Surrogate-model predictions

According to ML-HSE06, a complex of interstitial vanadium and interstitial C in ferroelectric orthorhombic HfO₂ has a binding energy (positive if they attract) (C_i(+4) + vanadium_i(+2) → C_i–vanadium_i(+6)) of -1.12 eV.